1. junction between In0.375Ga0.625As0.8125Sb0.1875 and In0.3125Al0.6875As0.9375P0.0625 on a (001) InP substrate: ML-HSE06 + SOC (remark: this method failed a lab check) E_v(In0.375Ga0.625As0.8125Sb0.1875) - E_v(In0.3125Al0.6875As0.9375P0.0625) 0.52 eV
2. In0.6875Ga0.3125As/Al0.5Ga0.5As0.375Sb0.625 on InP(001): ML-HSE06 + SOC (remark: this method failed a lab check) E_v(In0.6875Ga0.3125As) - E_v(Al0.5Ga0.5As0.375Sb0.625) -0.27 eV
3. junction between ZnTe and HgxCd1−xSe (x = 0.5) on a (001) InAs substrate: ML-HSE06 + SOC (remark: this method failed a lab check) E_v(ZnTe) - E_v(Hg0.5Cd0.5Se) 0.43 eV
4. junction between In0.8125Ga0.1875As0.1875P0.8125 and InxGa1−xAs (x = 0.8125) on a (110) InP substrate: ML-HSE06 + SOC (remark: this method failed a lab check) E_v(In0.8125Ga0.1875As0.1875P0.8125) - E_v(In0.8125Ga0.1875As) -0.45 eV
5. junction between Ge and InxGa1−xP (x = 0.9375) on a (001) InP substrate: ML-HSE06 + SOC (remark: this method failed a lab check) E_v(Ge) - E_v(In0.9375Ga0.0625P) 1.04 eV
6. In0.4375Al0.5Ga0.0625As0.75Sb0.25/In0.25Al0.75As0.1875Sb0.8125 on GaSb(001): ML-HSE06 + SOC (remark: this method failed a lab check) E_v(In0.4375Al0.5Ga0.0625As0.75Sb0.25) - E_v(In0.25Al0.75As0.1875Sb0.8125) -0.18 eV
7. junction between InxGa1−xAs (x = 0.75) and In0.375Ga0.625As0.5Sb0.5 on a (001) GaSb substrate: ML-HSE06 + SOC (remark: this method failed a lab check) E_v(In0.75Ga0.25As) - E_v(In0.375Ga0.625As0.5Sb0.5) -0.28 eV
8. junction between GaAs and InAs1−xPx (x = 0.1875) on a (001) GaSb substrate: ML-HSE06 + SOC (remark: this method failed a lab check) E_v(GaAs) - E_v(InAs0.8125P0.1875) 0.37 eV